Estimates from a network trained on simulations for real and hypothetical materials (not first-principles results)

film of rhombohedral RbLaS₂(101̄4) on cubic AgSbF₆(100) by ML-r2SCAN+rVV10 with HSE06 band edges -> valence-band edge of the film above that of the substrate 2.5 eV
film of trigonal Pd₃P₂S₈(0001) on hexagonal AlN(112̄0) by ML-r2SCAN+rVV10 with HSE06 band edges -> valence-band edge of the film above that of the substrate -0.6 eV
ScNbAl₄ (space group #216) by ML-r²SCAN -> formation enthalpy -0.5 eV per atom
CdSiP₂ chalcopyrite, indium-on-cadmium substitution (In_{Cd}) by ML-r2SCAN with HSE06 band edges (remark: further charges may be stable) -> (1+/0) level relative to the valence band maximum 2.0 eV
Fr₄Cs₄SrPd₃Se₁₅ (space group #146), neutral selenium vacancy defect (Vac_{Se}), Se-rich by ML-r2SCAN+rVV10 -> ΔE_f 0.7 eV
Er₃Mn₂Ga₆Pt₁₁ (space group #20) by ML-r²SCAN -> bulk modulus B 163 GPa
hexagonal Ti₅Si₃(101̄0)/cubic LaAlO₃(110) interface by ML-r2SCAN+rVV10 with HSE06 band edges (remark: this method failed a lab check) -> Φ_Bn 0.4 eV
Sr₂LaNbGa₂Ru₂ (space group #156) by ML-r²SCAN -> formation enthalpy -0.3 eV per atom
YCl₂(010) surface (space group #58), from the bulk band edges by ML-HSE -> valence band maximum below the vacuum level 4.4 eV
chalcopyrite AgInTe₂(110) surface by ML-r²SCAN -> valence band maximum below the vacuum level 5.4 eV
Rb₂PuCaTe₄ (space group #15) by ML-G0W0 with spin-orbit coupling -> predicted electronic band gap 1.1 eV
Pb(001) bonded to WO₃(001) by ML-r2SCAN+rVV10 with HSE06 band edges -> Φ_Bn 0.3 eV
CoC₆N₂H₄Cl₂ (space group #26) by ML-r2SCAN+rVV10 -> hole mass 6 mₑ
amorphous silicon barium aluminum oxynitride (Ba/(Si+Ba+Al) = 0.32, Al/(Si+Ba+Al) = 0.04, N/(N+O) = 0.4) by ML-r2SCAN+rVV10 (remark: a learned potential made the glass) -> ΔE_f -2.3 eV per atom
Cu₂Au₃Ga (space group #65), single Cu ↔ Au site swap, charge: 0 by ML-r²SCAN -> site-exchange energy for two neighboring atoms 0.1 eV
Pd(111) bonded to InTaO₄(010) by ML-r2SCAN+rVV10 (remark: this method failed a lab check) -> reversible work per unit area to separate the interface into two free surfaces 1.4 J m-2
GeO₂ (space group #60), fluorine-on-oxygen substitution (F_{O}) by ML-r2SCAN with HSE06 band edges (remark: further charges may be stable) -> (1+/0) level relative to the valence band maximum 4.0 eV
α-Zn₃V₂O₈(100) surface, from the bulk band edges by ML-HSE -> valence band maximum below the vacuum level 8.7 eV
amorphous Co81Nb9Y10 by ML-r²SCAN (remark: a learned potential made the glass) -> ΔE_f 0.1 eV per atom
Ti2Cu5Hg2 (space group Cmmm), (010) surface by ML-r²SCAN -> E_vac − E_F 4.4 eV
Y₁₀V₅SiRh₁₀Au₂ (space group #189) by ML-r²SCAN -> formation enthalpy -0.7 eV per atom
BiAl₀.₇₅Sc₀.₂₅O₃/Sr₀.₅Pb₀.₅TiO₃ heterojunction, (001) orientation, at the in-plane lattice constant of LaAlO₃ by an ML model of a dielectric-dependent hybrid with spin–orbit coupling (remark: this method failed a lab check) -> valence-band edge of the first layer above that of the second layer -0.3 eV
SrCa₃C₄O₁₂ (space group #204) by ML-r2SCAN and HSE06 -> low-frequency dielectric constant 9
AuPS₄ (space group #2), strontium-on-gold substitution (Sr_{Au}) by ML-DD-RSH-CAM (remark: further charges may be stable) -> (0/1−) level relative to the valence band maximum 1.1 eV